Task: estimate the ML-r2SCAN+rVV10 result for amorphous Ga0.86Ba0.11Ca0.03O1.43 (remark: a learned potential made the glass).
Answer: elastic modulus 93 GPa

Task: estimate the ML-r2SCAN+rVV10 result for amorphous Ta0.93Ti0.04Al0.03O2.45 (remark: a learned potential made the glass).
Answer: elastic modulus 92 GPa

Q: What does ML-DFT-r2SCAN give for amorphous B6Mo94 (remark: a learned potential made the glass; the modulus is about 15% above a fully relaxed glass's)?
A: The elastic modulus is 177 GPa.

Task: estimate the ML-r2SCAN+rVV10 result for amorphous Ge37In22S28Se13 (remark: a learned potential made the glass).
Answer: elastic modulus 43.6 GPa

Task: estimate the ML-r2SCAN+rVV10 result for amorphous Ta59Si34Ni7 oxynitride with 50% N (remark: a learned potential made the glass).
Answer: elastic modulus 136 GPa

Task: estimate the ML-r2SCAN+rVV10 result for amorphous Hf0.68B0.24Sr0.08O1.8 (remark: a learned potential made the glass).
Answer: elastic modulus 118 GPa

Task: estimate the ML-r2SCAN+rVV10 result for amorphous Zn70W18Ge12 oxide (remark: a learned potential made the glass).
Answer: elastic modulus 72 GPa

Task: estimate the ML-r2SCAN+rVV10 result for amorphous Ti0.9Al0.1O1.95 (remark: a learned potential made the glass).
Answer: elastic modulus 127 GPa

Task: estimate the ML-r2SCAN+rVV10 result for amorphous S57Bi43 oxide (remark: a learned potential made the glass).
Answer: elastic modulus 43.7 GPa

Task: estimate the ML-r2SCAN+rVV10 result for amorphous Hf46Ti30Al24 oxide (remark: a learned potential made the glass).
Answer: elastic modulus 144 GPa

Q: What does ML-r2SCAN+rVV10 give for amorphous SiAlOxNy (Si:Al = 69:31, O:N = 90:10) (remark: a learned potential made the glass)?
A: The elastic modulus is 96 GPa.

Task: estimate the ML-DFT-r2SCAN result for amorphous W53Mo47 (remark: a learned potential made the glass; the modulus is about 15% above a fully relaxed glass's).
Answer: elastic modulus 203 GPa